| crystal | symmetry | functional | SOC-induced spin-splitting parameter α (conduction band) [eV Å] |
|---|---|---|---|
| Rb2CeTe3O12 | R-3m | ML-r2SCAN with spin–orbit coupling | 0.000 |
| RaFeNaF<sub>6</sub> | Cm, monoclinic | ML-r2SCAN with spin–orbit coupling | 0.066 |
| LaTeO<sub>4</sub>F | C2/m, monoclinic | ML-r2SCAN with spin–orbit coupling | 0.000 |
| Ca7Sn7BiAsO19 | C2/c | ML-r2SCAN with spin–orbit coupling | 0.000 |
| Lu3Tl2Cd2B3O12 | P-1 | ML-r2SCAN with spin–orbit coupling | 0.000 |
| Ag<sub>2</sub>Sc<sub>2</sub>TiSe<sub>6</sub> | P-31m, trigonal | ML-r2SCAN with spin–orbit coupling | 0.000 |
| Sr<sub>2</sub>Mg<sub>2</sub>Sb<sub>3</sub> | C2/m, monoclinic | ML-r2SCAN with spin–orbit coupling | 0.000 |
| PtH<sub>2</sub>Cl<sub>6</sub> | C2/c, monoclinic | ML-r2SCAN with spin–orbit coupling | 0.000 |
| K2CaCl2F2 | I4/mmm | ML-r2SCAN with spin–orbit coupling | 0.000 |
| Ca<sub>2</sub>CdSb<sub>2</sub> | P2<sub>1</sub>/c, monoclinic | ML-r2SCAN with spin–orbit coupling | 0.000 |
| RuW3Se4O20 | Cc | ML-r2SCAN with spin–orbit coupling | 0.138 |
| C<sub>8</sub>H<sub>18</sub>Br<sub>2</sub>O<sub>9</sub> | P2/c, monoclinic | ML-r2SCAN with spin–orbit coupling | 0.000 |